Machine-learning estimates, not calculations

When cubic LaMg(110)/orthorhombic Pt2Ge3(100) is calculated with ML-estimated r²SCAN+rVV10, the work of separation per unit area is 3 J/m^2.

We ran ML-estimated r²SCAN+rVV10 on Fm-3m ScSe(100) on P21/m PbTi3O7(001) (remark: this method failed a lab check: work of separation) and found that its work of separation per unit area is 1.4 J/m^2.

When monoclinic As2Te3(001)/rhombohedral KTbS2(10-11) is calculated with ML-estimated r²SCAN+rVV10, the work of separation per unit area is 0.4 J/m^2.

When Pnma ZrGe(010) on Cmc21 Bi2GeO5(100) is calculated with ML-estimated r²SCAN+rVV10 (remark: this method failed a lab check: work of separation), the work of separation per unit area is 2.6 J/m^2.

We ran ML-estimated r²SCAN+rVV10 on cubic NdHg(110)/hexagonal Ta2GaC(0001) and found that its work of separation per unit area is 3 J/m^2.

When P-3m1 Ge2Sb2Te5(0001) on R-3c Ga2O3(0001) is calculated with ML-estimated r²SCAN+rVV10, the work of separation per unit area is 0.4 J/m^2.

We ran ML-estimated r²SCAN+rVV10 on tetragonal Ni3P(101)/rhombohedral CaCO3(0001) (remark: this method failed a lab check: work of separation) and found that its work of separation per unit area is 0.8 J/m^2.

We ran ML-estimated r²SCAN+rVV10 on cubic YRh2(100)/hexagonal MoC(10-10) and found that its work of separation per unit area is 4.1 J/m^2.

We ran ML-estimated r²SCAN+rVV10 on tetragonal Pt3Ge(112)/rhombohedral Bi(01-12) and found that its work of separation per unit area is 1.9 J/m^2.

When trigonal SrMg2Bi2(0001)/tetragonal LaCuOS(101) is calculated with ML-estimated r²SCAN+rVV10, the work of separation per unit area is 1 J/m^2.

When Tl(0001) on BaO-ended BaZrO3(001) (cubic perovskite structure) is calculated with ML-estimated r²SCAN+rVV10 (remark: this method failed a lab check: a work of adhesion's change between two substrates), the interface separation energy is 0.6 J/m^2.

We ran ML-estimated r²SCAN+rVV10 on Ir(111)/VC(110) (remark: this method has passed no lab check, and failed one on pairs that react) and found that its interface separation energy is 5.2 J/m^2.